Calculated results with some random noise added

formula & space group & system & functional & remark & result \\
\hline
m-ZrO2 & - & complex of N replacing an O atom and Ti at a Zr site & approximate HSE06 & N_O–Ti_Zr(+5) may not be converged & +5/+4 level relative to the VBM 1.34 eV \\
alpha-GaN & - & nearest-neighbour pair of Mg occupying one Ga site and Mn substituting for Ga & approximate HSE06 & - & ε(+1/0) − E_V 0.96 eV \\
zinc-blende GaAs & F-43m & Ga_As-Si_As pair & approximate HSE06 & - & ε(-2/-3) above the valence band maximum 1.28 eV \\
alpha-quartz GeO2 & - & N_O-V_O complex & approximate HSE06 & N_O–v_O(+2) has rearranged away from the named sites; a lower state of N_O–v_O(+2) may be missing; N_O–v_O(+1) has rearranged away from the named sites & location of ε(+2/+1) above the valence band edge 1.06 eV \\
HfSiO4 & I41/amd & first-neighbour pair formed by an empty Si lattice site and F at a site normally held by O & approximate HSE06 & F_O–v_Si(+1) can rearrange into a lower defect; the host may rearrange around F_O–v_Si(+1); the host may rearrange around F_O–v_Si(0); F_O–v_Si can rearrange into a lower defect & transition level above valence band (+1/0) 1.65 eV \\
rhombohedral LaAlO3 & R-3c & V_O defect with a single Al vacancy as its nearest neighbour & approximate HSE06 & the host may rearrange around v_Al–v_O(+1) & transition level above valence band (+1/-1) 0.9 eV \\
diamond & - & extra, interstitial hydrogen atom & approximate HSE06 & - & transition level above valence band (0/-1) 3.75 eV \\
zinc-blende CdTe & F-43m & substitutional Ag on the Cd site in the first coordination shell of P occupying one Te site & approximate HSE06 & the host may rearrange around Ag_Cd–P_Te(0) & transition level above valence band (0/-1) 0.69 eV \\
β-Si3N4 & - & complex of a C_N substitution and the nitrogen vacancy & approximate HSE06 & - & ε(-2/-3) above the valence band maximum 5.61 eV \\
Hf0.5Zr0.5O2 in hafnia's polar orthorhombic form, with Hf and Zr in alternate (001) planes & - & W on Hf's site & approximate HSE06 & some electrons of W_Hf(-3) may be the host's own; some electrons of W_Hf(-4) may be the host's own & ε(-3/-4) − E_V 5.43 eV \\
diamond-cubic Ge & Fd-3m & boron atom occupying a germanium site next to a vacancy on the germanium site & approximate HSE06 & - & location of ε(0/-1) above the valence band edge -0.25 eV \\
anatase TiO2 & I41/amd & Al_Ti-Nb_Ti pair & approximate HSE06 & - & +1/0 charge-state transition energy above the VBM 0.97 eV \\